Estimated by a model fitted to DFT

Within ML-predicted r²SCAN+rVV10, a Pt₂Si₃(0001)/La₃TaO₇(110) junction (remark: this method failed a lab check: work of separation) is found to have a work of separation of 1.89 J/m². Pa-3 PdSb2(100) on I41/amd YSi2(001) was studied in ML-predicted r²SCAN+rVV10, where its work of separation equals 1.17 J/m². Within ML-predicted r²SCAN+rVV10, a cubic TaN(100)/Yb(110) junction is found to have a work of separation of 1.48 J/m². Within ML-predicted r²SCAN+rVV10, Zn(0001) on top of Al₂O₃(112̄0) (corundum structure) (remark: this method failed a lab check: a work of adhesion's change between two substrates) is found to have a work of separation of 0.67 J/m². Within ML-predicted r²SCAN+rVV10, a WSi₂(101)/Tm(0001) junction is found to have a work of separation of 3.86 J/m². a RhTe(101̄0)/Nd(0001) junction was studied in ML-predicted r²SCAN+rVV10, where its work of separation equals 2.51 J/m². a MoN(101̄0)/BaNb₄O₆(001) junction was studied in ML-predicted r²SCAN+rVV10, where its work of separation equals 2.03 J/m². P63/mmc La(0001) on C2/c MgGeO3(110) was studied in ML-predicted r²SCAN+rVV10 (remark: this method failed a lab check: work of separation), where its work of separation equals 1.14 J/m². Within ML-predicted r²SCAN+rVV10, a Pt₂Si₃(101̄0)/KMgH₃(100) junction (remark: this method failed a lab check: work of separation) is found to have a work of separation of 0.88 J/m². Within ML-predicted r²SCAN+rVV10, a NbC(100)/MnPS₃(001) junction (remark: this method failed a lab check: work of separation) is found to have a work of separation of 0.69 J/m². Within ML-predicted r²SCAN+rVV10, Fd-3m YIr2(100) on Im-3m K(111) is found to have a work of separation of 1.43 J/m². an YSi(010)/Pt₂B(0001) junction was studied in ML-predicted r²SCAN+rVV10, where its work of separation equals 3.23 J/m². an YbIn(111)/hexagonal La(0001) junction was studied in ML-predicted r²SCAN+rVV10, where its work of separation equals 2.09 J/m². a ZrRu(110)/LaCuO₂(011̄2) junction was studied in ML-predicted r²SCAN+rVV10 (remark: this method failed a lab check: work of separation), where its work of separation equals 1.86 J/m². Within ML-predicted r²SCAN+rVV10, La(001) on top of TiN(110) (rock salt structure) (remark: this method has passed no lab check, and failed one on pairs that react) is found to have a work of separation of 2.78 J/m². an Al(110)/PrScO₃(101) junction was studied in ML-predicted r²SCAN+rVV10 (remark: this method failed a lab check: work of separation), where its work of separation equals 1.67 J/m².